Machine-learned estimates follow: all values approximate what the named method would give, and none is a calculation or measurement. Some random noise has been added.

For the Rh (111)/MgF2 (101) interface with a sheet density of 1.3e15 chlorine atoms per cm² (remark: this method failed a lab check: a work of adhesion's change between two substrates), the work of separation (relaxed, with the impurity staying on whichever surface gives the lower energy) expected from ML-estimated r2SCAN+rVV10 is 0.54 J m⁻².
As for an interface holding a sheet density of 9.8e14 boron atoms per cm² between Ag (111) and MoSi2 (001) (remark: this method has passed no lab check, and failed one on pairs that react), the relaxed interfacial work of separation with ML-estimated r2SCAN+rVV10 comes out at 1.5 J m⁻².
[ML-estimated r2SCAN+rVV10] The work of separation (relaxed separated slabs minus the joined interface, per unit area, with the impurity on its preferred side) for Ni (111) on ZrSiO4 (101) with 0.09 ML of hydrogen between them (remark: this method failed a lab check: a work of adhesion's change between two substrates) is about 1.26 J m⁻².
If you need the work of separation (relaxed separated slabs minus the joined interface, per unit area, with the impurity on its preferred side) for Mo (110) on TaN-terminated Ta2N (10-11) with oxygen at 0.80 monolayer coverage trapped beneath the film (remark: not checked against measurements), ML-estimated r2SCAN gives 1.85 J m⁻².
At the ML-estimated r2SCAN+rVV10 level, the relaxed work of adhesion for the Nb (110)/Ta-terminated tungsten carbide-type TaN (0001) interface after the addition of an amount of chlorine equivalent to 0.15 ML (remark: this method has passed no lab check, and failed one on pairs that react) is 3.7 J m⁻².
ML-estimated r2SCAN puts the relaxed separation work (lower of the values for leaving the impurity on the film or on the substrate) for Mo (110) on Mo-terminated Mo2B (001) with 1.1e15 hydrogen atoms per square centimetre between them (remark: not checked against measurements) at about 3.62 J m⁻².
The ML-estimated r2SCAN number for the interfacial work of separation (both surfaces relaxed, impurity retained by the one that binds it more strongly) of Ag (111) on Mo-terminated Mo3Si (001) with fluorine at 2/3 monolayer coverage between them (remark: not checked against measurements) is about 0.4 J m⁻².
In the ML-estimated r2SCAN description of an overlayer of Mg (0001) on W-terminated W2B (001) with a sheet density of 3.8e14 titanium atoms per cm² at the buried interface (remark: not checked against measurements), the separation energy per unit area (after relaxation, impurity kept on the side that minimizes the energy) is about 2.3 J m⁻².
ML-estimated r2SCAN+rVV10 puts the impurity-modified work of separation for an interface holding 9.1e14 atoms/cm² of nitrogen between Pb (001) and Ta-terminated TaB2 (0001) (remark: this method has passed no lab check, and failed one on pairs that react) at about 1.4 J m⁻².
Estimated relaxed work of separation (cost per unit area of detaching the film, with the impurity on the more favourable face) for Al (001) on β-gallia-type Ga2O3 (010) with an amount of nitrogen equivalent to 1.50 ML where the two meet (remark: this method failed a lab check: a work of adhesion's change between two substrates) (ML-estimated r2SCAN+rVV10): 2.2 J m⁻².
